{"formula": "Y2Ni2Si2C", "sg": "C2/m", "xc": "ML-DFT-r2SCAN", "estimated VBM–CBM gap [eV]": 0.00}